| Compound | Method | Remark | Unrelaxed W$_{sep}$ [J/m^2] |
|---|---|---|---|
| a-HfO$_2$–crystalline Nb$_3$Ca interface, with 4.5 interfacial O atoms per nm² | ML-r2SCAN | a learned potential made the glass | 3.16 |